This document contains no calculations or measurements, only machine-learned estimates of what each named method would give. Some random noise has been added.

Question: For a defect pair in monolayer MoTe2 with the Mo monovacancy next to F at a site normally held by Mo, what is the pair binding energy (neutral charge states, negative if unbound) in ML-predicted HSE06? Answer: 1.4 eV.
With ML-predicted r2SCAN+rVV10, the relaxed separation work (lower of the values for leaving the impurity on the film or on the substrate) for the Re(0001)/AlN(11-20) (wurtzite structure) interface after the addition of Cl at a dose of 1.2e15 cm^-2 (remark: this method failed its lab check) is 1.1 J/m².
Using ML-predicted r2SCAN, we find that the interface segregation energy (referenced to the dopant inside the semiconductor, negative if the best interface site attracts it) for the Zr_i defect at the ZrIr3/Si(111) interface (remark: an idealized interface) is -2.9 eV.
For a layer of Tl(0001) on a substrate of ζ-Fe2N-type Mo2C(110) with a sheet density of 1.4e15 Cr atoms per cm² sandwiched between them (remark: not checked against measurements), the interfacial work of separation (both surfaces relaxed, impurity retained by the one that binds it more strongly) expected from ML-predicted r2SCAN is 2.08 J/m2.
For the segregation energy for Sn occupying one Ge site located at the Ge(110)/V3Pd boundary (remark: an idealized interface), the ML-predicted r2SCAN value is -0.3 eV.
ML-predicted r2SCAN relaxed work of separation (impurity left on the energetically preferred surface) for wolframite-type ZnWO4(010) coated with Sn(100), with an amount of S equivalent to 1/3 ML at the boundary (remark: not checked against measurements): 0.07 J/m².
We consider Pb(001) on TaN-ended ε-TaN-type TaN(11-21) with Al at an areal density of 9.5 nm^-2 trapped beneath the film (remark: not checked against measurements), for which the ML-predicted r2SCAN work of separation (relaxed separated slabs minus the joined interface, per unit area, with the impurity on its preferred side) is about 0.8 J/m².
The ML-predicted r2SCAN data give the best-site segregation energy (interface minus semiconductor interior) for an interface between Pb and Si(111) containing B on a host lattice site (remark: an idealized interface) as 0.2 eV.
For reference, the ML-predicted HSE06 pair dissociation energy (energy needed to split the neutral pair into isolated neutral defects) for an interstitial O atom and Ru on a host lattice site side by side in silicon is 0.07 eV.
The ML-predicted r2SCAN+rVV10 number for the relaxed interfacial work of separation of a layer of Rh(001) on a substrate of CaF2(111) (fluorite structure) with Cr at 0.40 monolayer coverage sandwiched between them (remark: this method failed a lab check: a work of adhesion's change between two substrates) is 1.2 J/m².
As for a layer of Co(0001) on a substrate of WSi2(001) (molybdenum disilicide structure) with F at 8.1 atoms per nm² sandwiched between them (remark: this method has passed no lab check, and failed one on pairs that react), the work of separation (relaxed, with the impurity staying on whichever surface gives the lower energy) with ML-predicted r2SCAN+rVV10 comes out at 1.6 J/m2.
Result for bulk hexagonal BN with the Ga-on-B substitution sitting right next to Bi substituting for N, ML-predicted HSE06 level, neutral-pair binding energy: 2.68 eV.
At the ML-predicted r2SCAN level, the interfacial work of separation for the Cr(110)/rutile-type GeO2(110) interface after the addition of a sheet density of 4.2e14 Mg atoms per cm² (remark: not checked against measurements) is 1.4 J/m².
The relaxed work of separation (cost per unit area of detaching the film, with the impurity on the more favourable face) for the Ir(111)/KCl(001) (rock salt structure) interface after the addition of 12.3 atoms of O per square nanometre (remark: this method failed a lab check: a work of adhesion's change between two substrates), according to ML-predicted r2SCAN+rVV10, is 0.4 J/m2.
